formula & symmetry & case & functional & remark & result \\
\hline
AlN/In0.25Al0.5625Ga0.1875N, strained to AlN (10−10) & - & - & ML-HSE06 + SOC & this method failed a lab check & conduction band offset of In0.25Al0.5625Ga0.1875N with respect to AlN -1.43 eV \\
film of orthorhombic Cu3Sn(021) on cubic MnO(100) & - & - & ML-r²SCAN+rVV10 & this method failed a lab check & work of separation W_sep 0.95 J m-2 \\
cubic TlBr(110) on an orthorhombic Sb2Se3(100) substrate, lattice match 2 & - & - & ML-r²SCAN+rVV10 with HSE06 band edges & - & valence band offset of TlBr with respect to Sb2Se3 -0.31 eV \\
Np4U4SnGeTe5Se5 & Pm & - & ML-r²SCAN+rVV10 & - & unscreened plasma frequency 0.84 eV \\
Na4AsP3H6Cl18 & P-1 & - & ML-DFT (r2SCAN) & - & ΔH_f -1.03 eV per atom \\
BaZr0.75Ti0.25O3/BaTiO3, strained to PbHf0.75Ti0.25O3 (001) & - & - & an ML model of a dielectric-dependent hybrid + SOC & this method failed a lab check & valence band offset of BaZr0.75Ti0.25O3 with respect to BaTiO3 -0.56 eV \\
Ba15 Be2 Cu3 Ru18 & P3112, trigonal & - & ML-DFT (r2SCAN) & - & ΔH_f 0.03 eV per atom \\
interface between CuPd(110) and NbB(111) & - & - & ML-r²SCAN+rVV10 & this method failed a lab check & work of separation W_sep 3.95 J m-2 \\
Cs3 Nd2 O6 Pr1 & C2/c, monoclinic & nitrogen substituting for oxygen (NO) & ML-hybrid DFT (HSE06) & further charges may be stable; 4f levels left out & ε(0/-) − E_v 2.14 eV \\
Cr in W at 900 K & - & - & ML-DFT (r2SCAN) & - & segregation free energy at grain boundaries (ΔF_seg) -0.58 eV \\
orthorhombic InGaN2(100) [wurtzite (11-20)] on a pyrochlore Ca2Ta2O7(100) substrate, lattice match 2 & - & - & ML-r²SCAN+rVV10 with HSE06 band edges & - & valence band offset of InGaN2 with respect to Ca2Ta2O7 0.04 eV \\
film of bcc W(110) on rutile IrO2(110) & - & - & ML-r²SCAN+rVV10 & this method failed a lab check & work of separation W_sep 4.27 J m-2 \\
(001)-oriented Ca1 In2 Pd1 Pt1 surface & P4/nmm, tetragonal & - & ML-DFT (r2SCAN) & - & surface energy σ 0.98 J m-2 \\
(001)-oriented Al3 In3 K10 Se4 Te11 surface & P21/c, monoclinic & - & ML-DFT (r2SCAN) & - & ΔE_NH3* (r2SCAN) -0.81 eV \\
Be1 Cu2 Ge1 S4 & Pmn21, orthorhombic & - & ML-DFT (r2SCAN) & - & ε(0) 9.6 \\
Hg1 S2 Sn1 Te2 Zn2 & Fmm2, orthorhombic & - & ML-r²SCAN+rVV10 & - & elastic shear modulus 17.8 GPa \\